Machine-learning estimates, not calculations

Formula, Case, Functional, Remark, (+1/0) charge transition level above the VBM [eV]
monoclinic hafnium oxide, Cu_Hf-Sc_Hf associate, surrogate HSE, shallow levels aren't counted, 0.53